Approximate values: calculated results with some random noise added.

This section concerns the Zn–Li complex ($\mathrm{Zn_{Ga}}$–$\mathrm{Li_{Ga}}$) in β-Ga$_{2}$O$_{3}$ (No. 12), whose acceptor ionization energy (-1/0) in approximate HSE06 is about 1.6 eV.
At the approximate HSE06 level, the binding energy of the complex (E$_{F}$ = E$_{v}$ + E$_{g}$/2, isolated defects minus complex) for the Sn–N complex ($\mathrm{Sn_{C}}$–$\mathrm{N_{C}}$) in diamond (C) is about 1.88 eV.
Evaluating the binding energy of the complex (p-type limit, E$_{F}$ = E$_{v}$, isolated defects minus complex) for the N–Si complex ($\mathrm{N_{i}}$–$\mathrm{Si_{Al}}$) in wurtzite AlN with approximate HSE06 gives -0.92 eV.
Here the E$_{mig}$ for 3D diffusion for diffusion of the $\mathrm{Ti_{Ga}}$-$\mathrm{V_{Ga}}$ complex in cubic Ga1 P1 (No. 216, zinc-blende, q=-2) is given by approximate HSE06 as 1.5 eV.
The value we adopt for the approximate r²SCAN binding energy of the complex ($\mathrm{Mo_{W}}^{0}$ + $\mathrm{V_{W}}^{-3}$ → ($\mathrm{Mo_{W}}$–$\mathrm{V_{W}}$)$^{-3}$, isolated defects minus complex) of Mo on W's site next to a vacancy of W in 2H-WS2 (P63/mmc) (remark: Mo_W–v_W(-3) may not be converged; v_W(-3) may not be converged) is 0.24 eV.
Turning to the Be-on-Ga or Be-on-In substitutional defect at the interface of In$_{0.25}$Ga$_{0.75}$N on (0001) GaN (at a coverage of 2.85 × 10¹⁴ atoms cm⁻²), the approximate HSE06 energy at the Ga site in bulk In$_{0.25}$Ga$_{0.75}$N relative to the main interface site amounts to -0.1 eV.
Evaluating the transition level ε(-5/-4) measured from the VBM for the Ta–Al complex ($\mathrm{Ta_{Hf}}$–$\mathrm{Al_{Zr}}$) in monoclinic Hf1 O4 Zr1 (No. 7, ordered alloy phase) (remark: some electrons of Al_Zr–Ta_Hf(-4) may be the host's own; some electrons of Al_Zr–Ta_Hf(-5) may be the host's own; Al_Zr–Ta_Hf(-5) may not be converged) with approximate r²SCAN gives 4.8 eV.
The metastable transition level ε(+2/+3) measured down from the CBM for C on O's site next to interstitial Ga in β-Ga2O3 (C2/m), according to approximate HSE06, is about 2.28 eV.
For a system consisting of Sc in place of Al or Ga at the interface of AlN on GaN(0001) (0.71×10¹⁴ per cm²), the approximate r²SCAN dopant energy at the interface relative to that in bulk AlN is 0.04 eV.
With the approximate HSE06+SOC functional, the valence band offset E$_{v}$(first layer) − E$_{v}$(second layer) for AlAs0.625P0.375/In0.1875Al0.6875Ga0.125P on GaP(001) works out to about 0.18 eV.
The approximate r²SCAN+rVV10 functional places the W$_{sep}$ for Fm-3m ScAs(100) on I-42d AgInSe2(103) (remark: this method failed a lab check: work of separation) at 0.9 J m⁻².
The valence band offset E$_{v}$(first layer) − E$_{v}$(second layer) obtained with approximate HSE06+SOC for the In$_{0.3125}$Ga$_{0.6875}$As$_{0.25}$Sb$_{0.75}$–GaSb heterointerface, (001) orientation, at the in-plane lattice constant of GaSb is about -0.03 eV.
Within approximate HSE06, the binding energy of the complex (neutral defects, isolated defects minus complex) for Ga on Mg's site next to Ga on Mg's site in MgO (Fm-3m) comes to about 0.91 eV.
